Approximate values: calculated results with some random noise added.

Based on approximate hybrid DFT (HSE06), the metastable (0/+) charge transition level above the VBM for Mg on Zn's site next to N on O's site in wurtzite ZnO (P63mc) is estimated at 0.41 eV.
Modelling In in place of Al or Ga at the interface of AlAs on GaAs(001) (1.56×10¹⁴ per cm²) with approximate hybrid DFT (HSE06), one finds that the energy difference ΔE (Ga site in the 2nd GaAs atomic plane minus main interfacial site) is about 0.0 eV.
Entry for diffusion of Al-site Pt via Al vacancies in Al (Fm-3m, fcc): approximate DFT (r2SCAN) activation energy for diffusion (Ea) = 1.92 eV.
The approximate hybrid DFT (HSE06) prediction for the (0/2+) charge transition level below the CBM of the H_i–H_i complex in bixbyite Y2O3 is about 2.32 eV.
